Estimated by a model fitted to DFT

Calculations on the Sn–B complex (Sn_C–B_C) in 3C-silicon carbide (space group F4̄3m) with ML-estimated HSE06 yield a binding energy (positive if they attract) (between neutral defects) of 1.05 eV. Calculations on the vacancy–Re complex (v_O–Re_Hf) in m-hafnium oxide with ML-predicted HSE06 yield a binding energy (positive if they attract) (Re_Hf(+3) + v_O(+2) → Re_Hf–v_O(+5)) of -1.35 eV. Calculations on the N–Ag complex (N_Si–Ag_Si) in silicon with ML-predicted HSE06 yield a binding energy (positive if they attract) (Ag_Si(-1) + N_Si(0) → Ag_Si–N_Si(-1)) of 2 eV.